Surrogate-model predictions

We ran ML-predicted HSE06 on a vacancy of Al next to interstitial Cr in wurtzite AlN (remark: shallow levels aren't counted) and found that its ε(+2/+1) referenced to the valence band edge is 1.04 eV.
When As replacing an O atom paired with a Ti atom occupying a Zr site in monoclinic ZrO2 is calculated with ML-predicted HSE06 (remark: shallow levels aren't counted), the position of the +7/+5 level above the VBM is 0.85 eV.
We ran estimated HSE06 on a complex of substitutional Re on the Al sublattice and Zn at an Al site in alpha-Al2O3 (remark: shallow levels aren't counted) and found that its energy of the 0/-1 transition above the valence band top is 5.18 eV.
When a nearest-neighbor pair of substitutional nickel on the zinc sublattice and niobium on the zinc site in zinc-blende ZnSe is calculated with ML-HSE06 (remark: shallow levels aren't counted), the energy of the 0/-1 transition above the valence band top is 1.96 eV.
We ran ML-HSE06 on Ge on Si's site next to interstitial vanadium (V, which isn't a vacancy) in diamond cubic Si [Fd-3m] (remark: shallow levels aren't counted) and found that its (0/+) donor level above the valence band is 1.01 eV.
When a vacancy of As next to interstitial Co in zinc-blende GaAs is calculated with ML-estimated HSE06 (remark: shallow levels aren't counted), the (0/-1) level measured from the valence band maximum is 1.25 eV.
When substitutional C on the Ti sublattice next to a F atom occupying an O site in anatase TiO2 [I41/amd] is calculated with estimated HSE06 (remark: shallow levels aren't counted), the (+2/+1) level measured from the valence band maximum is 0.66 eV.
We ran surrogate HSE06 on a complex of Mn on the Hf sublattice and the Mn-on-Hf substitution at nearest-neighbour separation in monoclinic HfO2 (remark: shallow levels aren't counted) and found that its (-3/-4) level measured from the valence band maximum is 3.4 eV.
When a single Si atom replacing C directly beside Sc on the C sublattice in diamond is calculated with ML-estimated HSE06 (remark: shallow levels aren't counted), the E(0/-1) − E_VBM is 3.43 eV.
We ran estimated HSE06 on B on Si's site next to a vacancy of Si in α-quartz SiO2 [P3221] (remark: shallow levels aren't counted) and found that its thermodynamic -1/-2 level above the valence band is 4.82 eV.
We ran ML-estimated HSE06 on a complex of a Na atom occupying a La site and Si in place of one Al atom in rhombohedral LaAlO3 [R-3c] (remark: shallow levels aren't counted) and found that its transition level above valence band (0/-1) is 0.39 eV.
We ran surrogate HSE06 on the C_Si-P_Si pair in hafnon, HfSiO4 (remark: shallow levels aren't counted) and found that its transition level above valence band (+1/-1) is 5.36 eV.
When a nearest-neighbor pair of a F_i interstitial and silicon replacing a nitrogen atom in wurtzite GaN is calculated with surrogate HSE06 (remark: shallow levels aren't counted), the transition level above valence band (0/-1) is 2.12 eV.
When Ti on Si's site next to interstitial Cr in 4H-SiC [P63mc] is calculated with ML-HSE06 (remark: shallow levels aren't counted), the thermodynamic charge transition level (+1/0) from the valence band is 2.04 eV.
We ran estimated HSE06 on the Mo_B substitutional defect and the Cr_i defect on neighbouring sites in c-BN (remark: shallow levels aren't counted) and found that its position of the +1/0 level above the VBM is 3.8 eV.
When a V_F vacancy beside a K atom occupying a Ca site in alpha-CaF2 is calculated with ML-estimated HSE06 (remark: shallow levels aren't counted), the thermodynamic charge transition level (-1/-2) from the valence band is 9.22 eV.
We ran ML-estimated HSE06 on the N_O-F_i complex in hexagonal La2O3 [P-3m1] (remark: shallow levels aren't counted) and found that its +3/+2 charge-state transition energy above the VBM is 1.9 eV.